As$_{4}$Cd$_{3}$Rb$_{2}$ (space group Cmc2$_{1}$), cobalt-on-rubidium substitution / ML-HSE06 (remark: further charges may be stable) / transition level ε(+/0) measured from the VBM: 0.24 eV
Ga$_{2}$GeMgN$_{4}$ (space group I-42m), silicon-on-gallium substitution / ML-DD-RSH-CAM (remark: further charges may be stable) / transition level ε(+/0) measured from the VBM: 4.04 eV
O$_{2}$Pt (space group C2/c), europium-on-platinum substitution / ML-r²SCAN+rVV10 with HSE06 band edges (remark: further charges may be stable) / transition level ε(+/0) measured from the VBM: 0.77 eV
Ga2InSb3 (space group I-4m2), Sb on In's site / ML-DD-RSH-CAM (remark: further charges may be stable) / transition level ε(+/0) measured from the VBM: 0.61 eV
Ca$_{2}$F$_{9}$K$_{3}$Mg (space group Pmc2$_{1}$), fluorine-site vacancy / ML-DD-RSH-CAM (remark: further charges may be stable) / transition level ε(+/0) measured from the VBM: 8.97 eV
Bi$_{2}$O$_{5}$Ti (space group Cmc2$_{1}$), bismuth-on-titanium antisite / ML-HSE06 (remark: further charges may be stable) / transition level ε(+/0) measured from the VBM: 1.05 eV
CeCsO$_{12}$P$_{4}$ (space group P2$_{1}$), manganese-on-cerium substitution / ML-HSE06 (remark: further charges may be stable) / transition level ε(+/0) measured from the VBM: 0.58 eV
YNbSi2O8 (space group R3), O vacancy / ML-HSE06 (remark: further charges may be stable) / transition level ε(+/0) measured from the VBM: 4.29 eV
orthorhombic N$_{4}$Zr$_{3}$, vanadium-on-zirconium substitution / ML-HSE06 (remark: further charges may be stable) / transition level ε(+/0) measured from the VBM: 1.06 eV
Si7C6 (space group P2221), Pd on C's site / ML-r²SCAN with HSE06 band edges (remark: further charges may be stable) / transition level ε(+/0) measured from the VBM: 0.82 eV
PoSr$_{2}$Te (space group P4/nmm), polonium self-interstitial / ML-r²SCAN+rVV10 with HSE06 band edges (remark: further charges may be stable) / transition level ε(+/0) measured from the VBM: 0.33 eV
LiGaO2 (space group P2/c), interstitial Ga / ML-r²SCAN with HSE06 band edges (remark: further charges may be stable) / transition level ε(+/0) measured from the VBM: 5.08 eV
MgTe$_{2}$Zn (space group Cm), zinc self-interstitial / ML-r²SCAN+rVV10 with HSE06 band edges (remark: further charges may be stable) / transition level ε(+/0) measured from the VBM: 1.55 eV
Mg2AgBiS4 (space group Fmm2), Mg on Ag's site / ML-r²SCAN with HSE06 band edges (remark: further charges may be stable) / transition level ε(+/0) measured from the VBM: 1.50 eV
Ge$_{2}$I$_{6}$Sn (space group R-3), antimony-on-tin substitution / ML-r²SCAN+rVV10 with HSE06 band edges (remark: further charges may be stable) / transition level ε(+/0) measured from the VBM: 1.37 eV
Ag$_{7}$La$_{8}$NaSe$_{16}$ (space group P6$_{3}$/m), hydrogen interstitial / ML-r²SCAN with HSE06 band edges (remark: further charges may be stable) / transition level ε(+/0) measured from the VBM: 1.20 eV
Cd2V2Se7 (space group C2/c), Cd on V's site / ML-r²SCAN with HSE06 band edges (remark: further charges may be stable) / transition level ε(+/0) measured from the VBM: 0.44 eV
CuOSbSe$_{2}$Sr (space group P2$_{1}$/m), nitrogen-on-oxygen substitution / ML-HSE06 (remark: further charges may be stable) / transition level ε(+/0) measured from the VBM: 0.01 eV
CsSmSiS4 (space group P212121), antisite samarium on the cesium sublattice / ML-r²SCAN+rVV10 with HSE06 band edges (remark: further charges may be stable; 4f levels left out) / transition level ε(+/0) measured from the VBM: 2.98 eV
BaS$_{9}$Si$_{3}$Sr$_{2}$ (space group P-1), lanthanum-on-strontium substitution / ML-r²SCAN with HSE06 band edges (remark: further charges may be stable) / transition level ε(+/0) measured from the VBM: 3.17 eV
Mg2CdZnS4 (space group I-42m), Ag on Zn's site / ML-r²SCAN with HSE06 band edges (remark: further charges may be stable) / transition level ε(+/0) measured from the VBM: 0.50 eV
AgCuGaInS$_{4}$ (space group I-4), strontium-on-silver substitution / ML-HSE06 (remark: further charges may be stable) / transition level ε(+/0) measured from the VBM: 1.60 eV
BaFPZn (space group P4/nmm), fluorine-site vacancy / ML-r²SCAN with HSE06 band edges (remark: further charges may be stable) / transition level ε(+/0) measured from the VBM: 1.29 eV
GeSeS (space group P21/c), Ni on Ge's site / ML-r²SCAN+rVV10 with HSE06 band edges (remark: further charges may be stable) / transition level ε(+/0) measured from the VBM: 0.34 eV
HfRaS$_{3}$ (space group P6$_{3}$/mmc), niobium-on-hafnium substitution / ML-r²SCAN with HSE06 band edges (remark: further charges may be stable) / transition level ε(+/0) measured from the VBM: 0.97 eV
YHfInPtS5 (space group C2), In on Y's site / ML-HSE06 (remark: further charges may be stable) / transition level ε(+/0) measured from the VBM: 0.20 eV
MgS$_{2}$Zn (space group Pmc2$_{1}$), zinc-on-sulfur antisite / ML-HSE06 (remark: further charges may be stable) / transition level ε(+/0) measured from the VBM: 2.54 eV
Cu$_{2}$GeMgSe$_{4}$ (space group I-42m), germanium-on-magnesium antisite / ML-r²SCAN+rVV10 with HSE06 band edges (remark: further charges may be stable) / transition level ε(+/0) measured from the VBM: 0.47 eV
NiSb2O6 (space group R-3c), interstitial Ni / ML-r²SCAN with HSE06 band edges (remark: further charges may be stable) / transition level ε(+/0) measured from the VBM: 2.90 eV
kesterite Ag$_{2}$SnTe$_{4}$Zn, aluminum-on-zinc substitution / ML-DD-RSH-CAM (remark: further charges may be stable) / transition level ε(+/0) measured from the VBM: 1.04 eV
K2UO4 (space group I4/mmm), Nb on U's site / ML-DD-RSH-CAM (remark: further charges may be stable) / transition level ε(+/0) measured from the VBM: 2.75 eV
C$_{28}$H$_{16}$Cu$_{2}$CoN$_{12}$ (space group P-1), arsenic-on-nitrogen substitution / ML-HSE06 (remark: further charges may be stable) / transition level ε(+/0) measured from the VBM: 0.36 eV